Estimated by a model fitted to DFT

Calculations on the monoclinic TaSe3(10-1)/cubic LaPb3(111) interface with ML-r2SCAN+rVV10 yield an interface separation energy of 0.51 J/m2.

With ML-r2SCAN+rVV10, we obtain for the cubic BaMoO3(100)/hexagonal MoC(10-10) interface an interface separation energy of 3.21 J/m2.

With ML-r2SCAN+rVV10, we obtain for the tetragonal CuMnAs(100)/cubic Ir(111) interface an interface separation energy of 3.89 J/m2.

With ML-r2SCAN+rVV10, we obtain for the fcc Ag(110)/cubic LaH2(111) interface an interface separation energy of 1.5 J/m2.

With ML-r2SCAN+rVV10, we obtain for Fm-3m YSe(100) on P4/nmm LaCuOSe(102) (remark: this method failed a lab check: work of separation) an interface separation energy of 1.15 J/m2.

With ML-r2SCAN+rVV10, we obtain for the hexagonal Ti2AlC(0001)/FeB-type ZrGe(001) interface an interface separation energy of 3.6 J/m2.

With ML-r2SCAN+rVV10, we obtain for TiN(001) in contact with RuO2(100) (remark: this method has passed no lab check, and failed one on pairs that react) a work of interfacial separation per unit area of 2.57 J/m2.

Calculations on Pm-3m ScRh3(100) on Pnma CaTiO3(010) with ML-r2SCAN+rVV10 (remark: this method failed a lab check: work of separation) yield an interface separation energy of 2.59 J/m2.

With ML-r2SCAN+rVV10, we obtain for R-3m Cs2O(10-14) on C2/m BiS2(10-1) an interface separation energy of 0.99 J/m2.

With ML-r2SCAN+rVV10, we obtain for the cubic ScSe(100)/cubic KZnF3(110) interface (remark: this method failed a lab check: work of separation) an interface separation energy of 1.32 J/m2.

With ML-r2SCAN+rVV10, we obtain for the tetragonal Ba2Nb5O9(001)/hexagonal LaZn5(10-10) interface an interface separation energy of 1.92 J/m2.

Calculations on the AlB2-type ThNi2(0001)/hexagonal Mg(0001) interface with ML-r2SCAN+rVV10 yield an interface separation energy of 2.88 J/m2.

Calculations on the hexagonal KSnAs(10-10)/cubic CsBr(110) interface with ML-r2SCAN+rVV10 yield an interface separation energy of 0.29 J/m2.

Calculations on P42/mnm TaO2(101) on Cmcm Fe3Al2Si4(021) with ML-r2SCAN+rVV10 yield an interface separation energy of 2.35 J/m2.

Calculations on Al(001) on YVO4(100) (zircon structure) with ML-r2SCAN+rVV10 (remark: this method failed a lab check: a work of adhesion's change between two substrates) yield a work of interfacial separation per unit area of 0.78 J/m2.

With ML-r2SCAN+rVV10, we obtain for the cubic BeS(111)B/tetragonal PtS(100) interface an interface separation energy of 1.46 J/m2.